{"formula": "Sr3Al2Fe2Ge2O13", "sg": "R-3c", "xc": "ML-r2SCAN+U", "elastic constant (C33) [GPa]": 233}
{"formula": "Ta2CAs2", "sg": "P-3m1", "xc": "ML-r2SCAN", "elastic constant (C33) [GPa]": 96}
{"formula": "ZrTi5N6", "sg": "C2/m", "xc": "ML-r2SCAN", "elastic constant (C33) [GPa]": 505}
{"formula": "Sr4Ni3B5", "sg": "C2/m", "xc": "ML-r2SCAN", "elastic constant (C33) [GPa]": 126}
{"formula": "Ge3CoNi2Al3", "sg": "P-62m", "xc": "ML-r2SCAN", "elastic constant (C33) [GPa]": 191}
{"formula": "AgTlBe2S4", "sg": "I-4", "xc": "ML-r2SCAN", "elastic constant (C33) [GPa]": 104}
{"formula": "C5H11Cl2NO2PtS", "sg": "P1", "xc": "ML-r2SCAN+rVV10", "elastic constant (C33) [GPa]": 24}
{"formula": "SnC", "sg": "R3m", "xc": "ML-r2SCAN", "elastic constant (C33) [GPa]": 284}
{"formula": "Zr6ZnSn", "sg": "P4/mmm", "xc": "ML-r2SCAN", "elastic constant (C33) [GPa]": 146}
{"formula": "SrInPO", "sg": "P63mc", "xc": "ML-r2SCAN", "elastic constant (C33) [GPa]": 87}
{"formula": "Zr4C2O", "sg": "C2/m", "xc": "ML-r2SCAN", "elastic constant (C33) [GPa]": 320}
{"formula": "Ta4MoRh", "sg": "P4/mmm", "xc": "ML-r2SCAN", "elastic constant (C33) [GPa]": 344}